Estimates, from a fitted model

For each compound: ML-estimated highest phonon frequency [cm⁻¹]; ML-estimated bulk modulus B [GPa]; ML-estimated enthalpy of formation [eV/atom]; ML-estimated thermal conductivity [W/mK]
PtCoSm2O6 = 621 190 -2.44 2.9
K2LiSc0.98Cr0.02F6 = 530 48 -3.62 2.5
FeAs2Pb2O9 = 915 70 -1.49 1.8
EuAg2SiO4 = 839 100 -2.19 1.6
R-3 CoI3 = 224 15 -0.26 1.1
Cu4K2Ge4P4O23 = 1195 72 -2.02 3.4
NiTmAsO = 500 110 -1.94 5.3
ZnK2GeS4 = 423 26 -1.10 1.4
Cs3Sn2I9 = 159 11 -1.06 0.30
P212121 I2O7 = 936 24 -0.17 4.4
YLaS3 = 336 76 -2.42 1.6
K6SCl4 = 228 19 -1.94 1.7
Rb2Pt0.97Pd0.03Br4 = 231 12 -1.36 0.75
PtTl2F6 = 572 27 -1.77 0.8
F-43m BiNiTi = 244 110 -0.32 8
WCs3O8 = 916 28 -1.46 0.8
PbC4O6 = 1987 28 -1.07 1.9
CuCa2SeO6 = 874 90 -2.01 2.6
MnTl2Ge2Te6 = 270 23 -0.28 0.48
LiMgGe2 = 334 51 -0.27 6.7
Fm-3m Sr1.8La0.2MgMoO6 = 823 140 -2.91 3.4
P1.7V0.3Pd3S8 = 714 18 -0.41 2.7
NiSb3 = 230 90 -0.17 21
Mn(HS)2 = 2627 21 -0.53 3.2